Surrogate-model predictions for possibly hypothetical materials (not first-principles results)

ML-r2SCAN+rVV10 run on I41/amd TiO2(101) on P-3m1 Pr2O3(0001) (remark: this method failed a lab check) finished: work of separation = 1.6 J/m^2
ML-r2SCAN+rVV10 run on AgScO2 (0001) (R-3m) deposited on Na (110) (Im-3m) (remark: this method failed a lab check) finished: work of separation = 2.1 J/m^2
ML-r2SCAN+rVV10 run on C2/m In2Ge2O7(010) on P63mc GaN(10-10) (remark: this method failed a lab check) finished: work of separation = 2.1 J/m^2
ML-r2SCAN+rVV10 run on Ba3In2O6 (001) (I4/mmm) deposited on BaI2 (001) (Pnma) (remark: this method failed a lab check) finished: work of separation = 0.5 J/m^2
ML-r2SCAN+rVV10 run on C2/m Ni3Sn4(100) on Pm-3m CoAl(100) (remark: this method failed a lab check) finished: work of separation = 4.4 J/m^2
ML-r2SCAN+rVV10 run on Y3Ge4 (001) (Cmcm) deposited on MgB7 (010) (Imma) (remark: this method failed a lab check) finished: work of separation = 2.3 J/m^2
ML-r2SCAN+rVV10 run on SiO2 (001) (I-42d) deposited on LaAlO3 (01-12) (R-3c) (remark: this method failed a lab check) finished: work of separation = 2.7 J/m^2
ML-r2SCAN+rVV10 run on AuSn4 (010) (Ccce) deposited on RbDyS2 (10-14) (R-3m) (remark: this method failed a lab check) finished: work of separation = 0.5 J/m^2